# Approximate values from a learned model for real and hypothetical materials

## Ag₂CdSiS₄ (I4̄, tetragonal)
ML-r2SCAN + spin-orbit coupling results
valence-band spin splitting Δ_v: 14.7 meV

## Sr4N2ClBr (R-3m)
ML-r2SCAN + spin-orbit coupling results
valence-band spin splitting Δ_v: 0.0 meV

## Tl₂WO₂F₄ (Ama2, orthorhombic)
ML-r2SCAN + spin-orbit coupling results
valence-band spin splitting Δ_v: 0.0 meV

## CdInBiS₄ (Imma, orthorhombic)
ML-r2SCAN + spin-orbit coupling results
valence-band spin splitting Δ_v: 0.0 meV

## Ga₁₂H₁₀N₂O₇S₂Zn₂ (P1̄, triclinic)
ML-r2SCAN + spin-orbit coupling results
valence-band spin splitting Δ_v: 0.0 meV

## BaSr8As6 (R-3)
ML-r2SCAN + spin-orbit coupling results
valence-band spin splitting Δ_v: 0.0 meV

## CeO₃ (Cmcm, orthorhombic)
ML-r2SCAN + spin-orbit coupling results
valence-band spin splitting Δ_v: 0.0 meV

## TlAlGeS3 (P21/m)
ML-r2SCAN + spin-orbit coupling results
valence-band spin splitting Δ_v: 0.0 meV

## Sr₇CaPo₂O₁₂ (R32, rhombohedral)
ML-r2SCAN + spin-orbit coupling results
valence-band spin splitting Δ_v: 0.0 meV

## FrInAsS₆ (R3, rhombohedral)
ML-r2SCAN + spin-orbit coupling results
valence-band spin splitting Δ_v: 13.0 meV

## C₁₀H₆F₂N₄ (P1̄, triclinic)
ML-r2SCAN + spin-orbit coupling results
valence-band spin splitting Δ_v: 0.0 meV

## MgKBiF₆ (P4₂nm, tetragonal)
ML-r2SCAN + spin-orbit coupling results
valence-band spin splitting Δ_v: 1.3 meV

## ThW₂O₈ (C2/c, monoclinic)
ML-r2SCAN + spin-orbit coupling results
valence-band spin splitting Δ_v: 0.0 meV

## Ba₃Te₂S (P3̄m1, trigonal)
ML-r2SCAN + spin-orbit coupling results
valence-band spin splitting Δ_v: 0.0 meV

## Ba₂S₃ (C2/m, monoclinic)
ML-r2SCAN + spin-orbit coupling results
valence-band spin splitting Δ_v: 0.0 meV

## CaTi₅Hg₃O₁₄ (P2, monoclinic)
ML-r2SCAN + spin-orbit coupling results
valence-band spin splitting Δ_v: 4.0 meV

## NaRh(SO4)2 (Pnnm)
ML-r2SCAN + spin-orbit coupling results
valence-band spin splitting Δ_v: 0.0 meV

## CaAl₂ThO₆ (P1̄, triclinic)
ML-r2SCAN + spin-orbit coupling results
valence-band spin splitting Δ_v: 0.0 meV

## AsP (Cmc2₁, orthorhombic)
ML-r2SCAN + spin-orbit coupling results
valence-band spin splitting Δ_v: 2.2 meV

## Y2WO4(TeO3)2 (C2/c)
ML-r2SCAN + spin-orbit coupling results
valence-band spin splitting Δ_v: 0.0 meV

## Sr₄Nb₂O₉ (P1̄, triclinic)
ML-r2SCAN + spin-orbit coupling results
valence-band spin splitting Δ_v: 0.0 meV

## P₁₄H₁₀S₅ (P1̄, triclinic)
ML-r2SCAN + spin-orbit coupling results
valence-band spin splitting Δ_v: 0.0 meV

## P4Se2Te3 (C2/c)
ML-r2SCAN + spin-orbit coupling results
valence-band spin splitting Δ_v: 0.0 meV

## SrSn₂Te₃ (Immm, orthorhombic)
ML-r2SCAN + spin-orbit coupling results
valence-band spin splitting Δ_v: 0.0 meV